Estimated by a model fitted to DFT

2H-moly disulfide, defect pair of P incorporated on the S sublattice and Na incorporated on the Mo sublattice by ML-estimated HSE06 (remark: shallow levels aren't counted) → (-2/-3) defect level below the bottom of the conduction band 0.03 eV
sinoite (disilicon dinitride oxide), defect pair of K in an interstitial position and Te incorporated on the O sublattice by estimated HSE06 (remark: shallow levels aren't counted) → (+2/+1) defect level below the bottom of the conduction band 6.07 eV
magnesium monoxide, defect pair of N in an interstitial position and Be incorporated on the Mg sublattice by estimated HSE06 (remark: shallow levels aren't counted) → (+3/+2) defect level below the bottom of the conduction band 5.89 eV
cubic yttrium sesquioxide [Ia-3], defect pair of Nb incorporated on the Y sublattice and Ge incorporated on the Y sublattice by ML-predicted HSE06 (remark: shallow levels aren't counted) → (0/-1) defect level below the bottom of the conduction band 1.3 eV
wurtzite AlN [P63mc], Fe on Al's site next to interstitial Mn by ML-predicted HSE06 (remark: shallow levels aren't counted) → (0/-1) defect level below the bottom of the conduction band 1.61 eV
hexagonal lanthanum sesquioxide, defect pair of N incorporated on the O sublattice and N incorporated on the O sublattice by surrogate HSE06 (remark: shallow levels aren't counted) → (+3/+2) defect level below the bottom of the conduction band 2.94 eV
gallium mononitride, defect pair of Na incorporated on the Ga sublattice and Al incorporated on the Ga sublattice by surrogate HSE06 (remark: shallow levels aren't counted) → (0/-1) defect level below the bottom of the conduction band 2.61 eV
zinc-blende AlAs [F-43m], C on Al's site next to Ti on Al's site by ML-predicted HSE06 (remark: shallow levels aren't counted) → (+2/+1) defect level below the bottom of the conduction band 1.46 eV
α-quartz silicon(IV) oxide [P3221], defect pair of K in an interstitial position and As incorporated on the Si sublattice by ML-predicted HSE06 (remark: shallow levels aren't counted) → (+1/0) defect level below the bottom of the conduction band 4.76 eV
hafnium zirconate [Pc], defect pair of F in an interstitial position and In incorporated on the Zr sublattice, an ordered alloy by surrogate HSE06 (remark: shallow levels aren't counted) → (0/-2) defect level below the bottom of the conduction band 4.07 eV
alpha-Al2O3 [R-3c], Cl on O's site next to Nb on Al's site by ML-predicted HSE06 (remark: shallow levels aren't counted) → (+2/+1) defect level below the bottom of the conduction band 3.73 eV
monoclinic zirconium(IV) oxide, defect pair of Be in an interstitial position and Ti incorporated on the Zr sublattice by ML-HSE06 (remark: shallow levels aren't counted) → (-1/-2) defect level below the bottom of the conduction band 0.05 eV